Predictions of a model fitted to DFT for known or invented materials (not first-principles results).

Task: estimate the ML-r2SCAN+rVV10 with HSE06 band edges result for P4/mmm MnIr(101) on a F-43m CdTe(110) substrate (remark: this method failed a lab check).
Answer: electron barrier -0.11 eV

Task: estimate the ML-r2SCAN+rVV10 result for BC2N (Cm).
Answer: hole mass 0.50 m_e

Q: What does ML-hybrid DFT (HSE06) give for Na2SrP2S6·8H2O (C2/c)?
A: The estimated band gap is 4.51 eV.

Q: What does an ML model of the study of adsorption in HSE06 (starting from r2SCAN's structures) give for the (001) surface of Ag7Ni23O40 (C2/m)?
A: The adsorption energy of H by HSE06 is -1.74 eV.

Task: estimate the ML-DFT (r2SCAN) result for Dy8MnCd2Au3 (Imma).
Answer: shear modulus 27.7 GPa

Task: estimate the ML-RPBE result for the (10-11) face of YFe3Si2 (P6/mmm).
Answer: adsorption energy of O by RPBE -1.39 eV

Q: What does ML-r2SCAN+rVV10 give for two-layer Nb2PdSe6 (remark: this method failed a lab check)?
A: The work of separation is 0.355 J/m².

Task: estimate the ML-vdW-DF3-opt2 result for the (01-13) face of SnTe2 (P-3m1).
Answer: surface energy 0.26 J/m²

Task: estimate the ML-DFT (r2SCAN) result for Cs2BaHf2O6 (I4/mmm).
Answer: bulk modulus 62 GPa

Task: estimate the ML-DFT (r2SCAN) result for Sc4FeS (C2/c).
Answer: formation energy -0.63 eV per atom

Q: What does ML-DFT (r2SCAN) give for KGaAs2O7 (P-1)?
A: The shear modulus is 35.5 GPa.

Q: What does ML-r2SCAN+rVV10 give for monolayer HfSe2 on Bi(0001)?
A: The unrelaxed work of separation is 0.29 J/m².